Approximate values from a learned model for known or invented materials (not calculations):

Task: estimate the ML-DFT (r2SCAN) result for Sc4InFe3Ir16Rh2 in Pm-3m.
Answer: plasma frequency ω$_{p}$ 3.13 eV

Task: estimate the ML-r²SCAN with HSE06 band edges result for V4As3 on β-Ga2O3(001) (remark: this method failed a lab check).
Answer: E$_{c}$ − E$_{F}$ at the interface 0.43 eV

Q: What does ML-r²SCAN+U give for Sn$_{2}$Y$_{2}$Bi$_{4}$O$_{11}$ in P1, No. 1?
A: The bulk elastic modulus is 46.8 GPa.

Q: What does ML-r²SCAN+rVV10 give for monoclinic MnPS$_{3}$ (001)/monoclinic Ta$_{2}$O$_{5}$ (110), coincidence cell 3 (remark: this method failed a lab check)?
A: The work of separation is 0.38 J/m^2.

Task: estimate the ML-r²SCAN+rVV10 with HSE06 band edges result for B on Ge's site in CdGeTe2 in Cm (in the growth that favours it most) (remark: further charges may be stable).
Answer: formation energy with the Fermi level at midgap 1.95 eV

Task: estimate the ML-r²SCAN+rVV10 result for Pb (111) on an InTaO$_{4}$ (−111) substrate (remark: this method failed a lab check).
Answer: work of separation 0.55 J/m^2

Q: What does ML-RPBE give for spinel MgCo$_{2}$O$_{4}$(111)?
A: The E$_{ads}$(O) from RPBE is 1.21 eV.

Q: What does ML-DFT (r2SCAN) give for Cs9V2RuO24 in I-42m?
A: The ion-clamped dielectric constant is 2.88.